Machine-learning estimates for known or invented materials (not first-principles results)

TlPr4Te3 (I4/mmm, tetragonal); ML-r2SCAN meta-GGA; phonon-limited resistivity at 300 K: 31.8 μΩ cm
Ba3CoC4 (C2/m, monoclinic); ML-PBEsol + SOC; phonon-limited resistivity at 300 K: 73 μΩ cm
GdHfSi (Cmcm, orthorhombic); ML-DFT (PBEsol); phonon-limited resistivity at 300 K: 55 μΩ cm
Cu7SnCo12 (R-3, rhombohedral); ML-r2SCAN meta-GGA; phonon-limited resistivity at 300 K: 8.2 μΩ cm
Sr2ZrCu5IrPd (P3m1); ML-r2SCAN meta-GGA; phonon-limited resistivity at 300 K: 28.6 μΩ cm
Sc5NiAg4 (P-1, triclinic); ML-r2SCAN meta-GGA; phonon-limited resistivity at 300 K: 30.7 μΩ cm
TiPt2In (P6_3/mmc, hexagonal); ML-PBEsol + SOC; phonon-limited resistivity at 300 K: 51 μΩ cm
MgRhPt2 (Fd-3m, cubic); ML-r2SCAN meta-GGA; phonon-limited resistivity at 300 K: 20.4 μΩ cm
Mg4U2SbTe7 (P-3m1); ML-PBEsol + SOC; phonon-limited resistivity at 300 K: 124 μΩ cm
ZrTa3B (I41/amd); ML-PBEsol + SOC; phonon-limited resistivity at 300 K: 49 μΩ cm
K3CaIrO6 (R-3c, rhombohedral); ML-DFT (PBEsol); phonon-limited resistivity at 300 K: 139 μΩ cm
YRu6P4 (P222_1, orthorhombic); ML-PBEsol + SOC; phonon-limited resistivity at 300 K: 107 μΩ cm
ScAg6As4 (P-6m2, hexagonal); ML-r2SCAN meta-GGA; phonon-limited resistivity at 300 K: 67 μΩ cm
WPd4Au (Pmmm, orthorhombic); ML-PBEsol + SOC; phonon-limited resistivity at 300 K: 13.2 μΩ cm
GdIn2Zn3 (P6/mmm); ML-r2SCAN meta-GGA; phonon-limited resistivity at 300 K: 27.0 μΩ cm
NbSnC (Cmcm, orthorhombic); ML-DFT (PBEsol); phonon-limited resistivity at 300 K: 16.5 μΩ cm